Compound & Method & Remark & Work of separation (WoS) [J/m^2] \\
\hline
film of hexagonal PbI$_{2}$(0001) [4H polytype] on cubic Li$_{2}$AgSb(100) & ML-r2SCAN+rVV10 & this method failed a lab check & 0.3 \\
P63/mmc Nb2AlC(0001) on F-43m GaAs(100) & ML-r2SCAN+rVV10 & this method failed a lab check & 3.5 \\
film of tetragonal Pd$_{4}$Se(001) on rhombohedral Ba$_{2}$NF(10-14) & ML-r2SCAN+rVV10 & this method failed a lab check & 2.0 \\
film of hexagonal PdTe(10-10) on cubic SrSe(100) & ML-r2SCAN+rVV10 & this method failed a lab check & 0.4 \\
film of tetragonal Nb$_{5}$Se$_{4}$(100) on cubic CsH(100) & ML-r2SCAN+rVV10 & this method failed a lab check & 0.2 \\
film of cubic KZnF$_{3}$(100) on cubic PbS(100) & ML-r2SCAN+rVV10 & this method failed a lab check & 0.8 \\
film of rutile-type RuO$_{2}$(110) on tetragonal Zr$_{3}$GeO$_{8}$(001) & ML-r2SCAN+rVV10 & this method failed a lab check & 1.5 \\
film of cubic Cs$_{2}$GeF$_{6}$(111) on Y$_{2}$O$_{2}$S(0001) [P-3m1], lattice match 2 & ML-r2SCAN+rVV10 & this method failed a lab check & 0.2 \\
film of tetragonal Cr$_{5}$B$_{3}$(112) on AlB2-type ThNi$_{2}$(0001) & ML-r2SCAN+rVV10 & this method failed a lab check & 5.0 \\
film of orthorhombic ZrPtGe(100) on orthorhombic SrSn(010) & ML-r2SCAN+rVV10 & this method failed a lab check & 1.9 \\
film of rutile-type RuO$_{2}$(110) on orthorhombic Sr$_{2}$Ta$_{2}$O$_{7}$(010) & ML-r2SCAN+rVV10 & this method failed a lab check & 0.7 \\
film of rhombohedral CuGaO$_{2}$(01-12) on cubic Ca$_{3}$BiN(100) & ML-r2SCAN+rVV10 & this method failed a lab check & 1.3 \\
film of 3C-Ag(110) on cubic Pd$_{3}$Sn(111) & ML-r2SCAN+rVV10 & this method failed a lab check & 2.4 \\
film of bct In(110) on chalcopyrite AgGaTe$_{2}$(101) & ML-r2SCAN+rVV10 & this method failed a lab check & 0.7 \\
film of tetragonal Mo$_{2}$N(001) on cubic InAs(110) & ML-r2SCAN+rVV10 & this method failed a lab check & 1.8 \\
film of hexagonal Ti(0001) on orthorhombic Ca$_{3}$VN$_{3}$(100) & ML-r2SCAN+rVV10 & this method failed a lab check & 2.1 \\
film of TaN(10-10) [P-6m2] on tetragonal InGaP$_{2}$(100) [zincblende (110)] & ML-r2SCAN+rVV10 & this method failed a lab check & 0.7 \\
film of body-centered cubic Nb(110) on tetragonal AlInP$_{2}$(112) [zincblende (110)] & ML-r2SCAN+rVV10 & this method failed a lab check & 2.8 \\
film of cubic Co$_{2}$MnSi(211) on fcc Ga(100) & ML-r2SCAN+rVV10 & this method failed a lab check & 3.3 \\
film of bixbyite Lu$_{2}$O$_{3}$(110) on rhombohedral ZnPtF$_{6}$(01-12) & ML-r2SCAN+rVV10 & this method failed a lab check & 1.3 \\
P-3m1 SnS2(0001) on F-43m InSb(110) & ML-r2SCAN+rVV10 & this method failed a lab check & 0.2 \\
film of cubic Xe(100) on orthorhombic GdScO$_{3}$(100) & ML-r2SCAN+rVV10 & this method failed a lab check & 0.2 \\
film of hexagonal ZnO(10-10) on rhombohedral RbYS$_{2}$(11-20) & ML-r2SCAN+rVV10 & this method failed a lab check & 1.1 \\
film of cubic perovskite KMgH$_{3}$(100) on emplectite BiCuS$_{2}$(001) & ML-r2SCAN+rVV10 & this method failed a lab check & 0.7 \\
film of rhombohedral Sb(0001) on orthorhombic Ca$_{3}$SiO(100) & ML-r2SCAN+rVV10 & this method failed a lab check & 0.9 \\
Ibam Ba2ZnBi2(010) on Pm-3m BaZrO3(110), fit 2 & ML-r2SCAN+rVV10 & this method failed a lab check & 0.8 \\
C2/c Ba2ZnO3(010) on Pnma CaSnO3(001), fit 2 & ML-r2SCAN+rVV10 & this method failed a lab check & 0.7 \\
I4/mmm Sr2ZnN2(001) on F-43m AlAs(110) & ML-r2SCAN+rVV10 & this method failed a lab check & 0.6 \\
film of cubic Ar(111) on tetragonal Zr$_{3}$GeO$_{8}$(001) & ML-r2SCAN+rVV10 & this method failed a lab check & 0.2 \\
film of B1 NdTe(100) on cubic NiMnSb(111) & ML-r2SCAN+rVV10 & this method failed a lab check & 1.8 \\
P-62m Pt2Ge(10-10) on I4/mmm OsAl2(101), fit 3 & ML-r2SCAN+rVV10 & this method failed a lab check & 3.8 \\
Pnma SrRuO3(010) on I4/mcm Hf2Si(211) & ML-r2SCAN+rVV10 & this method failed a lab check & 5.1 \\